{"formula": "Sr2Hf3O8", "sg": "C2/m", "xc": "ML-DFT (r2SCAN)", "position of the strongest infrared absorption band [cm^-1]": 278}
{"formula": "Cu2ZrTeS2", "sg": "C2/m, No. 12", "xc": "ML-DFT (r2SCAN)", "position of the strongest infrared absorption band [cm^-1]": 260}
{"formula": "SrNb2O6", "sg": "C2/m, No. 12", "xc": "ML-DFT (r2SCAN)", "position of the strongest infrared absorption band [cm^-1]": 526}
{"formula": "AgAlSiTe4", "sg": "I-4, No. 82", "xc": "ML-r2SCAN+rVV10 and r2SCAN", "position of the strongest infrared absorption band [cm^-1]": 334}
{"formula": "YCd2CoGe2MoO11", "sg": "P-1, No. 2", "xc": "ML-r2SCAN+U and HSE06", "position of the strongest infrared absorption band [cm^-1]": 590}
{"formula": "C6H12Cl2SnSe2", "sg": "Cmc21, No. 36", "xc": "ML-r2SCAN+rVV10 and r2SCAN", "position of the strongest infrared absorption band [cm^-1]": 752}
{"formula": "C12H34Gd2N2O26P4", "sg": "P-1", "xc": "ML-DFT (r2SCAN)", "position of the strongest infrared absorption band [cm^-1]": 3153}
{"formula": "Co3MoO3H3", "sg": "R3", "xc": "ML-DFT (r2SCAN)", "position of the strongest infrared absorption band [cm^-1]": 1345}